Properties predicted by machine learning for real and hypothetical materials (not first-principles results).

formula; symmetry; case; theory; remark; result
triclinic CuZnRhF6; P1, No. 1; (111) surface plane, from the bulk band edges; ML-HSE; -; ionization energy 6.9 eV
amorphous Al0.6Zr0.4O1.7/GaAs; -; -; ML-r²SCAN with hybrid band edges; "a learned potential made the glass; this method failed a lab check"; CBO (Al0.6Zr0.4O1.7 relative to GaAs) 2.0 eV
monoclinic Al4Ge4Sn4AsP3; Cm, No. 8; -; ML-r²SCAN+rVV10; without LO-TO splitting; highest optical phonon frequency at Γ 421 cm-1
Hf0.92Si0.08OxNy glass (N/(N+O) = 0.14); -; -; ML-r²SCAN; a learned potential made the glass; static k value 19
orthorhombic Zr2As2O9; Cmcm, No. 63; -; ML-r²SCAN; -; r2SCAN electronic dielectric constant 3.5
bilayer of TiOTe; -; -; ML-r²SCAN+rVV10; this method failed a lab check; W_sep 0.33 J m-2
orthorhombic Sr2ScInSe5; Cmc2_1, No. 36; -; ML-r²SCAN+rVV10; without LO-TO splitting; highest optical phonon frequency at Γ 289 cm-1
Ta3B2(100) [P4/mbm] on top of C(100) [Fd-3m], coincidence cell 4; -; -; ML-r²SCAN+rVV10; this method failed a lab check; ideal work of separation 5.3 J m-2